Predictions of a model fitted to DFT (not calculations).

At the ML model of a learned potential level, non-crystalline Si0.76Mg0.16La0.08O1.45N0.24 shows a density of 2.86 g/cc.
According to ML-r²SCAN with HSE06 band edges, a Mo3Ga/CdTe(001) Schottky junction (remark: this method failed a lab check) has an n-type Schottky barrier height of 0.53 eV.